Surrogate-model predictions for materials that may not exist (not calculations).

When a Hf<sub>3</sub>Cu gate on a-HfO<sub>2</sub> is calculated with ML-r2SCAN (remark: a learned potential made the glass), the work of separation W<sub>sep</sub> without relaxation is 3.70 J/m².